crystal	theory	remark	estimated band gap Eg excluding band-tail states [eV]
amorphous Sb23Te77	ML-HSE	a learned potential made the glass	1.06
GeAsSe glass (atomic ratio Ge:As:Se = 14:29:57)	ML-HSE	a learned potential made the glass	2.23